Estimates from a network trained on simulations for possibly hypothetical materials:

ML-HSE06 gives FeTi2VO8 (Cmce) a predicted band gap E_g of 2.71 eV.
ML-HSE06+D3 gives Bi3SbS7 (P-1) a predicted band gap E_g of 1.42 eV.
ML-r²SCAN+rVV10 gives amorphous Ga39Si28Sn23Ge10 oxide (remark: a learned potential made the glass) a density (d) of 4.49 g/cc.
ML-r2SCAN gives TiPt3 on an InP (001) substrate an interface energy per unit area of 0.67 J m-2.
ML-HSE06+SOC gives the InxAl1−xAs (x = 0.625)/GaAs1−xSbx (x = 0.6875) heterojunction on InP(110) (remark: this method failed a lab check) an electron barrier from In0.625Al0.375As into GaAs0.3125Sb0.6875 of 0.25 eV.
ML-r2SCAN gives SiO2-MgO-SrO glass (molar ratio 87:10:3) (remark: a learned potential made the glass) an energy of formation of -2.92 eV per atom.
ML-r2SCAN predicts that Na2SrV4O12 (P4/nbm) has an optical dielectric constant of 3.25.
ML-r²SCAN+rVV10 gives Ba2GeSe4 (Ama2) (remark: without LO-TO splitting) a highest optical phonon frequency at Γ of 275 cm⁻¹.
ML-r²SCAN+U gives FrMnInF6 (Imma) (remark: without LO-TO splitting) a highest optical phonon frequency at Γ of 538 cm⁻¹.
ML-r2SCAN gives amorphous SiO2/HfO2 with an oxide layer of Sr, at 3.6×10¹⁴ cations/cm² (remark: a learned potential made the glass; this method failed a lab check; the HfO2 is largely crystalline) a threshold voltage shift of -1.148 V.
ML-HSE06 gives Rb3Hf2Br9 (P2_1) an optical dielectric constant of 3.49.
ML-r²SCAN with HSE06 band edges predicts that Y5Sn3 on 4H-SiC(0001) (remark: this method failed a lab check) has an electron injection barrier of 1.10 eV.
ML-r²SCAN with HSE06 band edges gives Gd3Si5 on a β-Ga2O3 (100) substrate (remark: this method failed a lab check; 4f levels left out) an electron injection barrier of 0.08 eV.
ML-r²SCAN+rVV10 predicts that amorphous Zr32As32Pb25Te11 oxide (remark: a learned potential made the glass) has a Young's modulus of 52.7 GPa.
ML-r2SCAN gives HfSi12H12 (P4/n) an effective mass of a hole (m*_h) of 1.09 m₀.
ML-r2SCAN gives MnSi on a BeTe (001) substrate an interface energy per unit area of 2.32 J m-2.
ML-HSE06 predicts that Si0.88Sc0.07Ta0.05O1.5N0.33 glass (remark: a learned potential made the glass) has a predicted bandgap with tail states of 4.32 eV.
ML-r2SCAN gives K3HS2O8 (C2/c) a CBM effective mass of 0.55 m₀.
ML-r²SCAN+rVV10 with HSE06 band edges gives BaF2 (110)/Na2Te (111), fit 2 a hole barrier from BaF2 into Na2Te of -4.80 eV.
ML-r2SCAN predicts that In0.91Mg0.09O1.19N0.18 glass (remark: a learned potential made the glass) has an energy of formation of -1.73 eV per atom.
an ML model of a learned potential gives Y2O3-SiO2-Al2O3 glass (molar ratio 32.6:55.1:12.3) a mass per unit volume of 3.81 g/cc.
ML-HSE06 predicts that BaKBSe3 (P21) has an optical dielectric constant of 4.10.
ML-r²SCAN+rVV10 gives Te52Ge31Se17 glass (remark: a learned potential made the glass) a density (d) of 5.12 g/cc.
ML-r2SCAN predicts that PdPtS2 (Pmmm) (remark: without LO-TO splitting) has a highest optical phonon frequency at Γ of 450 cm⁻¹.